Surrogate-model predictions

YOF (R-3m), Ta migration by the interstitial mechanism, rhombohedral, charge +2 by ML-predicted hybrid DFT (HSE06) → migration barrier 1.9 eV
monoclinic hafnia (P2₁/c), N_{O}-Be_{Hf} associate by ML-predicted hybrid DFT (HSE06) → binding energy of the complex (positive if bound) for Be_{Hf}⁰ + N_{O}³⁺ -> (Be_{Hf}-N_{O})³⁺ 4.65 eV
monoclinic ZrO2 (P21/c), Al on Zr's site next to In on Zr's site by estimated hybrid DFT (HSE06) → binding energy of the complex (positive if bound) for Al_{Zr}⁰ + In_{Zr}⁰ -> (Al_{Zr}-In_{Zr})⁰ 1.53 eV
theta-Al2O3 (C2/m), F on O's site next to interstitial C by ML-hybrid DFT (HSE06) → binding energy of the complex (positive if bound) for F_{O}⁺ + Cᵢ³⁺ -> (F_{O}-Cᵢ)⁴⁺ -1.51 eV
monoclinic gallium(III) oxide, Clᵢ-Fe_{Ga} associate by estimated hybrid DFT (HSE06) (remark: shallow levels aren't counted) → (+/0) defect level above the top of the valence band 2.54 eV
cubic scandia (Ia3̄), Coᵢ-Si_{Sc} associate by ML-hybrid DFT (HSE06) (remark: shallow levels aren't counted) → (4+/3+) defect level above the top of the valence band 1.06 eV
rutile germania, V_{Ge}-Ti_{Ge} associate by ML-estimated hybrid DFT (HSE06) → binding energy of the complex (positive if bound) for Ti_{Ge}⁰ + V_{Ge}²⁻ -> (Ti_{Ge}-V_{Ge})²⁻ 0.51 eV
β-silicon nitride, Cᵢ-C_{Si} associate by ML-hybrid DFT (HSE06) (remark: shallow levels aren't counted) → (+/0) defect level above the top of the valence band 1.99 eV
hafnon (hafnium silicate), P_{Si}-Mg_{Si} associate by estimated hybrid DFT (HSE06) → binding energy of the complex (positive if bound) for Mg_{Si}⁺ + P_{Si}⁺ -> (Mg_{Si}-P_{Si})²⁺ 0.06 eV
wurtzite gallium nitride, P_{N}-Na_{Ga} associate by estimated hybrid DFT (HSE06) → binding energy of the complex (positive if bound) for Fermi level in the middle of the gap 0.04 eV
4H-silicon carbide, diffusion of interstitial nickel, charge state +2 by ML-DFT (r2SCAN) → migration barrier 2.27 eV
ZnTe (F-43m), B on Zn's site next to N on Te's site by ML-estimated hybrid DFT (HSE06) → binding energy of the complex (positive if bound) for Fermi level at the conduction band minimum 0.15 eV